At the ML-DFT-r2SCAN level, SmRhS3 in Pnma shows a hole mass of 1.01 m_e.
According to ML-r²SCAN+rVV10, Cs2RbLa2BiSe2S4 in P-1 has a hole mass of 2.99 m_e.
At the ML-DFT-r2SCAN level, CsRb2LaPdRhO7 in P1 shows a hole mass of 11.6 m_e.
At the ML-DFT-r2SCAN level, NaAcTaN3 in C2/c shows a hole mass of 1.17 m_e.
According to ML-DFT-r2SCAN, CaCoIO6 in P312 has a hole mass of 10.8 m_e.
According to ML-DFT-r2SCAN, Cs2PdBr2F4 in I4/mmm has a hole mass of 2.21 m_e.
At the ML-DFT-r2SCAN level, LaMgGe2AsSe6 in P-1 shows a hole mass of 1.13 m_e.
At the ML-r²SCAN+rVV10 level, AsScSe3 in P2_1/m shows a hole mass of 0.72 m_e.
At the ML-r²SCAN+rVV10 level, CsLaIn4I8 in I-4 shows a hole mass of 1.27 m_e.
At the ML-r²SCAN+rVV10 level, Sn3W4S11 in P-3 shows a hole mass of 0.72 m_e.
According to ML-DFT-r2SCAN, LaSe3O9·3H2O in P-6 has a hole mass of 14.4 m_e.
According to ML-r²SCAN+U, Ba2SrO4 in I4/mmm has a hole mass of 2.34 m_e.
According to ML-DFT-r2SCAN, Na2Mo4O13 in P-1 has a hole mass of 6.1 m_e.
According to ML-DFT-r2SCAN, CsCa7TcPN9 in Pmn2_1 has a hole mass of 6.2 m_e.
According to ML-DFT-r2SCAN, Ti4V3SbO18 in P1 has a hole mass of 5.3 m_e.
At the ML-r²SCAN+U level, Na2Li3CoO4 in Pnnm shows a hole mass of 13.0 m_e.
At the ML-r²SCAN+U level, MnSiGeO6 in P42nm shows a hole mass of 1.57 m_e.
According to ML-DFT-r2SCAN, Sm3MgInS7 in P63 has a hole mass of 1.25 m_e.
According to ML-r²SCAN+U, ZnTi2O6 in P-1 has a hole mass of 3.20 m_e.
According to ML-DFT-r2SCAN, Ra4Cu2SbAs3O16 in P-1 has a hole mass of 15.2 m_e.
According to ML-HSE06 with spin-orbit coupling where it matters, averaged at 300 K, over all directions, BaMg2Sb2 in P-3m1 has a mean hole mass in HSE06 of 0.42 mₑ.
At the ML-HSE06 with spin-orbit coupling where it matters, averaged at 300 K, over all directions level, BaCuAlP2 in Cmme shows a mean hole mass in HSE06 of 0.50 mₑ.
At the ML-r²SCAN+U level, CaCo2Fe(PO4)3 in Imma shows a hole mass of 6.7 m_e.
According to ML-r²SCAN+rVV10, C6H34B20N2O2 in P-1 has a hole mass of 14.0 m_e.